Estimates for ideal, clean interfaces

crystal & method & remark & work of separation [J/m²] \\
\hline
polonium(100)/rubidium iodide (100) interface & surrogate r2SCAN+rVV10 & this method failed a lab check: work of separation & 0.3 \\